* interface of Al0.875Ga0.125As0.5625P0.4375 with Ga0.875In0.125As, (001) orientation, at the in-plane lattice constant of GaAs0.6875P0.3125: ML-HSE06 + SOC (remark: this method failed a lab check) electron barrier from the first layer into the second 0.0 eV
* SiSI6O13 (P212121, no. 19): ML-r²SCAN+rVV10 (remark: without LO-TO splitting) top optical phonon 1119 cm⁻¹
* Hf4Ta3Mo4Os (P4/mmm), (105) surface: ML-DFT (r2SCAN) work function 4.6 eV
* glassy Nb0.65Ti0.19Al0.1Si0.06Ox: ML-r²SCAN+rVV10 (remark: a learned potential made the glass) density 4.0 g/cm³
* Ag4MoO5 (I-4, no. 82): ML-r²SCAN+U estimated band gap 1.0 eV
* K2Pt(CN)4Cl2 (C2/c, no. 15): ML-DFT (r2SCAN) estimated band gap 2.8 eV
* CaZr2Al13Fe6Sn5 (C2/m), (111) surface: ML-DFT (r2SCAN) work function 4.1 eV
* amorphous Fe82Pb18 oxide: ML-r²SCAN+rVV10 (remark: a learned potential made the glass) density 6.0 g/cm³